Estimated by a model fitted to DFT

Within ML-HSE06, the O-W pair (Oᵢ–W(Hf)) in polar orthorhombic hafnium(IV) oxide (Pca2₁, no. 29) is found to have an E_b (positive means attraction) for (W(Hf)-Oᵢ)⁶⁻ from W(Hf)⁴⁻ + Oᵢ²⁻ of -0.12 eV.